Rough figures, taken from calculations and perturbed at random

According to approximate HSE06, a complex of Mg substituting for Al and N substituting for O in α-Al2O3 (remark: Mg_Al–N_O(-2) is lower with its parts further apart) has a binding energy (positive if they attract) (Mg_Al(-1) + N_O(-1) → Mg_Al–N_O(-2)) of -0.68 eV. According to approximate HSE06, the Si-on-Zr substitution and Ga occupying one Zr site side by side in monoclinic ZrO2 (remark: some electrons of Ga_Zr–Si_Zr(-3) may be the host's own; the host may rearrange around Ga_Zr–Si_Zr(-3); some electrons of Si_Zr(-2) may be the host's own) has a binding energy with the Fermi level at the conduction band's bottom of -0.08 eV. At the approximate r2SCAN level, the +1 state of Ag interstitial in ZrSiO4 (zircon-type) shows a rate-limiting migration barrier (along [0 0 1]) of 0.37 eV. At the approximate HSE06 level, B on Ga's site next to Mg on Ga's site in zinc-blende GaAs shows a binding energy evaluated at mid-gap of 0.06 eV. According to approximate HSE06, a complex of a single Hf atom replacing In and substitutional Al on the In site at nearest-neighbour separation in bixbyite In2O3 (Ia-3) has a neutral complex dissociation energy of 0.29 eV. According to approximate HSE06, Si on Hf's site next to Ti on Hf's site in monoclinic HfO2 (remark: Si_Hf–Ti_Hf(-4) may not be converged; some electrons of Si_Hf(-2) may be the host's own) has a binding energy associated with Si_Hf(-2) + Ti_Hf(-2) → Si_Hf–Ti_Hf(-4) of 0.07 eV. According to approximate r2SCAN, Cl migration by the interstitial mechanism in SnO2 (P42/mnm) (rutile, charge +1) has a rate-limiting migration barrier (along [0 0 1]) of 0.44 eV. At the approximate r2SCAN level, migration of interstitial Co in GeO2 (P42/mnm) (rutile, charge +2, unpaired electrons: 1) (remark: By the program's test, r2SCAN's top is a crossing of two electronic states, and not a smooth saddle; If the spin changes on the way, to 3 unpaired electrons, the barrier in r2SCAN could be as low as 0.66 eV; If the spin changes on the way, to 3 unpaired electrons, the barrier in HSE06 could be as low as 0.41 eV) shows a migration barrier (along [0 0 1]) of 1.3 eV. At the approximate r2SCAN level, B on the C site paired with a C vacancy in TiC (Fm-3m) (rock-salt) shows a migration enthalpy (in all three dimensions) of 2.2 eV. According to approximate HSE06, the C_N substitutional defect with interstitial Li as its nearest neighbour in wurtzite GaN (P63mc) has a transition level above valence band (+1/0) of 0.72 eV. At the approximate r2SCAN level, S substituting O and migrating via a O vacancy with charge +2 in HfSiO4 (zircon-type) shows a migration barrier (in all three dimensions) of 2.14 eV. According to approximate HSE06, the Al_Ga-V_O pair in β-Ga2O3 (remark: Al_Ga–v_O(+2) has rearranged away from the named sites) has a +2/0 level relative to the VBM of 2.49 eV. According to approximate HSE06, a complex of substitutional Nb on the Ti sublattice and a vacancy on the O site in anatase (TiO2) has a binding energy for E_F pinned at mid-gap of -0.55 eV. At the approximate HSE06 level, the Ga_Ge-V_Ge pair in Ge-I shows a binding energy, neutral complex from neutral partners of 1.36 eV. At the approximate HSE06 level, a single Ga atom replacing Si adjacent to O occupying one C site in 4H-SiC (P63mc) shows a charge-neutral pair binding energy of 3.47 eV. According to approximate HSE06, Mg in place of one Sc atom next to Zr replacing a Sc atom in bixbyite Sc2O3 has a binding energy of the 0 complex of 0.6 eV. According to approximate HSE06, interstitial Sn atoms [+2] in BN (P63/mmc) (hexagonal) has a hopping barrier for long-range diffusion (within the (0 0 1) plane) of 0.25 eV. According to approximate HSE06, the Si_Ga-V_Zn complex in InGaZnO4 (P2/m) (an ordered alloy) (remark: the host may rearrange around v_Zn(0)) has a binding energy (positive if they attract) (between neutral defects) of 2.61 eV. At the approximate HSE06 level, the Ge_Si-Cu_i complex in silicon shows a pair binding energy at total charge +1 of 0.23 eV. According to approximate HSE06, B replacing a Si atom next to Hf on the Si site in β-Si3N4 (remark: some electrons of B_Si–Hf_Si(-3) may be the host's own; some electrons of Hf_Si(-2) may be the host's own) has a binding energy (positive if they attract) (Fermi level at the conduction band's bottom) of -0.08 eV. According to approximate HSE06, the Mo monovacancy as a nearest neighbour of the Ti-on-Mo substitution in 2H-MoS2 (P63/mmc) has a binding energy of the complex formed via Ti_Mo(0) + v_Mo(0) → Ti_Mo–v_Mo(0) of 0.88 eV. At the approximate r2SCAN level, substitutional Co on the Ag sublattice diffusing with a Ag vacancy in fcc Ag shows a kinetic barrier to long-range diffusion (in all three dimensions) of 0.5 eV. According to approximate HSE06, a nearest-neighbor pair of titanium substituting for magnesium and a gallium atom occupying a magnesium site in rock-salt MgO has a binding energy of the complex formed via Ga_Mg(-1) + Ti_Mg(0) → Ga_Mg–Ti_Mg(-1) of 0.29 eV. According to approximate HSE06, a single Ta atom replacing Hf directly beside one Al atom in place of a host Hf atom in Hf0.5Zr0.5O2 in hafnia's polar orthorhombic form, with Hf and Zr in alternate (001) planes has a ε(0/-1) referenced to the valence band edge of 4.74 eV. According to approximate HSE06, the 1NN complex of substitutional F on the O site with the B-on-Si substitution in Si2N2O (Cmc21) (remark: B_Si–F_O(-2) is lower with its parts further apart; the host may rearrange around B_Si–F_O(-2)) has a 0/-2 level below the conduction band minimum of 0.83 eV. At the approximate HSE06 level, Nb on the W site beside substitutional N on the S sublattice in tungstenite (WS2) (P63/mmc) shows a ε(-1/-2) measured down from the conduction band edge of 0.75 eV. At the approximate r2SCAN level, migration of interstitial Br in CdTe (F-43m) (zinc-blende, charge +1) shows an energy barrier for diffusion (excluding formation) (in all three dimensions) of 0.38 eV. At the approximate HSE06 level, Be on Ga's site next to Zn on Ga's site in In0.5Ga0.5As, with In and Ga in alternate (001) planes (the real alloy is mostly random) shows an equilibrium binding energy at mid-gap of -0.03 eV. According to approximate r2SCAN, H interstitial in charge state -1 in SiO2 (P3221) (α-quartz) has a migration barrier (along [0 0 1]) of 0.67 eV.